Machine-learning estimates, not calculations

Task: estimate the ML-HSE result for the lutetium–copper complex (Lu_Hf–Cu_i) in HfO2 (Pca21).
Answer: complex binding energy for neutral pair from neutral constituents (positive = bound) 4.91 eV

Task: estimate the ML-predicted HSE result for the aluminum–manganese complex (Al_Si–Mn_i) in Si.
Answer: complex binding energy for EF at the VBM (positive = bound) 1.2 eV

Task: estimate the ML-predicted HSE result for the chlorine–oxygen complex (Cl_i–O_i) in 4H-SiC.
Answer: complex binding energy for Cl_i′ + O_i^× ⇌ (Cl_i–O_i)′ (positive = bound) 1.75 eV

Task: estimate the surrogate HSE result for the beryllium–zirconium complex (BeAl–ZrAl) in alpha-Al2O3.
Answer: complex binding energy for Be_Al′ + Zr_Al^• ⇌ (Be_Al–Zr_Al)^× (positive = bound) 0.81 eV